Estimates, from a fitted model

ML-estimated thermal conductivity λ [W/(m K)]:
Ca21Mg4Bi18: 1.03
MoC0.5976B0.3984: 33.3
trigonal Bi2Cs3I6Br3 (No. 164): 0.208
Yb3Al5O11.99S0.01: 6.8
Cu3NbO3.7Se0.3: 1.29
Co2InDy2: 6.4
Al2P2Ga: 6.2
BiPbCoS3F: 0.75
LaWO4Cl: 2.14
Ag2HfNa2GeO6: 1.22
NaTiH6N2O2F: 1.56
Ba5P3S11.4Se0.6F: 0.86
ScAlF6: 8.0
tetragonal WI2O6 (No. 136): 2.72
hexagonal InCl3 (indium trichloride) (No. 176): 1.70
chalcopyrite-type BeSiP2: 61
NdO2 (C2/m): 4.56
Ge0.8Sb0.2: 7.6
HgCs2S2: 0.63
ZrS1.24Se0.76: 6.5
BiTi: 3.92
Sr2.89Mg0.11Al2Si3O12H0.28: 2.97
Ho3Nb0.94V0.06O7: 0.96
HoCo4Sb12 (Im-3): 4.24
Pb6In6Se17: 0.56
Na3NbS3.77O0.23: 1.03
InSr3O3: 1.48
EuSe3: 2.49
NiSb3: 21.3
ZrLi2SeO6: 3.56
Ag4O5SrZr: 0.79
Ca0.95Sr0.05F2: 6.4